Surrogate-model predictions

R-3m AgScO$_2$(01-12) with a Fm-3m Rb$_2$PbCl$_6$(100) overlayer was studied in ML-predicted r²SCAN+rVV10, where its work of separation W$_{sep}$ equals 0.4 J m-2.